Surrogate-model predictions

LuS(100) (Fm-3m) deposited on Zr<sub>2</sub>Se(100) (Pnnm); ML-predicted r²SCAN+rVV10; work of separation 1.44 J/m²
Gd<sub>2</sub>BiO<sub>2</sub>(001) (I4/mmm) deposited on CuAl<sub>2</sub>(101) (I4/mcm); ML-predicted r²SCAN+rVV10; work of separation 2.01 J/m²